Approximate values: calculated results with some random noise added.

Question: For crystalline Zr3NbN4 on amorphous Al2O3 (remark: a learned potential made the glass), what is the work of adhesion Wad for rigid separation in approximate DFT (r2SCAN)? Answer: about 1.44 J/m^2.
The approximate DFT (r2SCAN) prediction for the work of adhesion Wad for rigid separation of amorphous Al2O3 with a crystalline IrW overlayer, with 2 interfacial O atoms per nm² (remark: a learned potential made the glass) is about 2.3 J/m^2.
The work of adhesion Wad for rigid separation for largely disordered TlZn on amorphous ZrO2 with 7 O/nm² between them (remark: a learned potential made the glass), according to approximate DFT (r2SCAN), is 3.4 J/m^2.
The entry for amorphous ZrO2 with an Y3Tl overlayer (remark: a learned potential made the glass) records the approximate DFT (r2SCAN) work of adhesion Wad for rigid separation as about 3.77 J/m^2.
Approximate DFT (r2SCAN) puts the work of adhesion Wad for rigid separation for amorphous HfO2 with a Nb3Mg overlayer (remark: a learned potential made the glass) at 2.37 J/m^2.
For amorphous HfSiO4 with a crystalline HfTaC2 overlayer, with 4.5 interfacial O atoms per nm² (remark: a learned potential made the glass), the work of adhesion Wad for rigid separation expected from approximate DFT (r2SCAN) is about 1.70 J/m^2.
Using approximate DFT (r2SCAN), we find that the work of adhesion Wad for rigid separation for amorphous ZrO2 with a crystalline Ag overlayer, with 4.5 interfacial O atoms per nm² (remark: a learned potential made the glass) is about 2.73 J/m^2.
Entry for amorphous HfO2 with a crystalline Mo3Ru overlayer, with 4.5 interfacial O atoms per nm² (remark: a learned potential made the glass): approximate DFT (r2SCAN) work of adhesion Wad for rigid separation = 2.86 J/m^2.
Modelling the As(0001)–ML WSi2N4 interface with approximate r2SCAN+rVV10, one finds that the work of adhesion W_adh for rigid separation is 0.5 J/m^2.
With the approximate DFT (r2SCAN) functional, the work of adhesion Wad for rigid separation for amorphous HfO2 with a crystalline W3MoN4 overlayer, with 2 interfacial O atoms per nm² (remark: a learned potential made the glass) works out to 3.2 J/m^2.
According to approximate DFT (r2SCAN), the work of adhesion Wad for rigid separation for amorphous Al2O3 with a crystalline Ta overlayer, with 7 interfacial O atoms per nm² (remark: a learned potential made the glass) equals about 1.96 J/m^2.
Here the work of adhesion W_adh for rigid separation for monolayer TiS3 on Al(111) (remark: the sheet didn't stay whole) is given by approximate r2SCAN+rVV10 as 1.54 J/m^2.
Evaluating the work of adhesion Wad for rigid separation for amorphous HfO2 with a crystalline Nb3W overlayer, with 2 interfacial O atoms per nm² (remark: a learned potential made the glass) with approximate DFT (r2SCAN) gives about 3.6 J/m^2.
